A fitted model's guesses for possibly hypothetical materials (not simulated directly)

W2ZnO5 (I41/amd), at 300 K
functional: ML-r2SCAN+U
heat capacity weighted anharmonic linewidth percent of frequency: 1.76

Cu3Ag3B6Se4S8 (I-4), at 300 K
functional: ML-r2SCAN meta-GGA
heat capacity weighted anharmonic linewidth percent of frequency: 3.51

VRhGe (#216), at T = 300 K
functional: ML-r2SCAN meta-GGA
heat capacity weighted anharmonic linewidth percent of frequency: 0.37

KLaPdO$_{3}$ (#12), at T = 300 K
functional: ML-r2SCAN meta-GGA
heat capacity weighted anharmonic linewidth percent of frequency: 3.82

SrMg$_{2}$TeO$_{6}$ (#146), at T = 300 K
functional: ML-r2SCAN meta-GGA
heat capacity weighted anharmonic linewidth percent of frequency: 2.11

Ba$_{2}$Cu$_{2}$P$_{2}$W$_{2}$O$_{13}$ (#8), at T = 300 K
functional: ML-r2SCAN meta-GGA
heat capacity weighted anharmonic linewidth percent of frequency: 4.61

ScTaMoO6 (P42nm), at 300 K
functional: ML-r2SCAN+U
heat capacity weighted anharmonic linewidth percent of frequency: 2.32

Cu$_{6}$VNbTe$_{8}$ (#115), at T = 300 K
functional: ML-r2SCAN+rVV10
heat capacity weighted anharmonic linewidth percent of frequency: 1.04

MgAu$_{2}$F$_{8}$ (#97), at T = 300 K
functional: ML-r2SCAN meta-GGA
heat capacity weighted anharmonic linewidth percent of frequency: 3.61

K$_{3}$PuBi$_{2}$Br$_{11}$Cl$_{2}$ (#15), at T = 300 K
functional: ML-r2SCAN+rVV10
heat capacity weighted anharmonic linewidth percent of frequency: 7.72

AgSmS2 (R-3m), at 300 K
functional: ML-r2SCAN+rVV10
heat capacity weighted anharmonic linewidth percent of frequency: 6.93

Sr$_{2}$HoTaO$_{6}$ (#87), at T = 300 K
functional: ML-r2SCAN meta-GGA
heat capacity weighted anharmonic linewidth percent of frequency: 4.38

LiRuO$_{2}$ (#166), at T = 300 K
functional: ML-r2SCAN+U
heat capacity weighted anharmonic linewidth percent of frequency: 4.55

SrSm$_{2}$ZnO$_{5}$ (#62), at T = 300 K
functional: ML-r2SCAN meta-GGA
heat capacity weighted anharmonic linewidth percent of frequency: 4.41

BaAu2SnAs4 (I222), at 300 K
functional: ML-r2SCAN+rVV10
heat capacity weighted anharmonic linewidth percent of frequency: 2.46

IFeAs (#216), at T = 300 K
functional: ML-r2SCAN meta-GGA
heat capacity weighted anharmonic linewidth percent of frequency: 1.24

Sr$_{2}$Sb(BO$_{3}$)$_{3}$ (#159), at T = 300 K
functional: ML-r2SCAN meta-GGA
heat capacity weighted anharmonic linewidth percent of frequency: 2.86

Mg2Mn3O8 (C2/m), at 300 K
functional: ML-r2SCAN+U
heat capacity weighted anharmonic linewidth percent of frequency: 1.00

Cu2CdSiTe2Se2 (Fmm2), at 300 K
functional: ML-r2SCAN+rVV10
heat capacity weighted anharmonic linewidth percent of frequency: 2.60

Sr$_{3}$BP$_{3}$ (#62), at T = 300 K
functional: ML-r2SCAN meta-GGA
heat capacity weighted anharmonic linewidth percent of frequency: 1.99

Cu$_{2}$MoO$_{5}$ (#12), at T = 300 K
functional: ML-r2SCAN meta-GGA
heat capacity weighted anharmonic linewidth percent of frequency: 6.33

CaNi(SeO$_{4}$)$_{2}$ (#148), at T = 300 K
functional: ML-r2SCAN+U
heat capacity weighted anharmonic linewidth percent of frequency: 5.15

ZrCl2Br8 (C2/m), at 300 K
functional: ML-r2SCAN+U
heat capacity weighted anharmonic linewidth percent of frequency: 7.00

Ba$_{3}$SmInS$_{6}$ (#167), at T = 300 K
functional: ML-r2SCAN meta-GGA
heat capacity weighted anharmonic linewidth percent of frequency: 2.56

AgSe3Cl (Pmna), at 300 K
functional: ML-r2SCAN+rVV10
heat capacity weighted anharmonic linewidth percent of frequency: 6.50

AgNiAlF$_{6}$ (#163), at T = 300 K
functional: ML-r2SCAN+U
heat capacity weighted anharmonic linewidth percent of frequency: 2.94

LiCuSeS (P21), at 300 K
functional: ML-r2SCAN meta-GGA
heat capacity weighted anharmonic linewidth percent of frequency: 4.12

strontium aluminum fluoride (#19), at T = 300 K
functional: ML-r2SCAN meta-GGA
heat capacity weighted anharmonic linewidth percent of frequency: 3.60

MgSc2Te4 (I-4), at 300 K
functional: ML-r2SCAN+rVV10
heat capacity weighted anharmonic linewidth percent of frequency: 1.57

RbTaN$_{2}$ (#33), at T = 300 K
functional: ML-r2SCAN meta-GGA
heat capacity weighted anharmonic linewidth percent of frequency: 4.35

FrLa$_{2}$CuS$_{4}$ (#63), at T = 300 K
functional: ML-r2SCAN+rVV10
heat capacity weighted anharmonic linewidth percent of frequency: 2.62

Nd$_{4}$Mn$_{4}$BeSnO$_{17}$ (#163), at T = 300 K
functional: ML-r2SCAN+U
heat capacity weighted anharmonic linewidth percent of frequency: 1.76